ML estimates (not simulated directly):

ML-r²SCAN predicts that ZnRu2Sn4 (R-3m, No. 166) has a bulk modulus K of 105 GPa.
ML-DD-r2SCANH with spin-orbit coupling predicts that Sr2Li2Ge3F3 (P1, No. 1) has a predicted energy gap of 0.99 eV.
ML-r2SCAN+rVV10 gives RbK3Ag2Sb2 (C222) a formation enthalpy of -0.47 eV/atom.
ML-r2SCAN+rVV10 predicts that Be2ZrSnTe2 (Amm2) has a bulk modulus K of 53 GPa.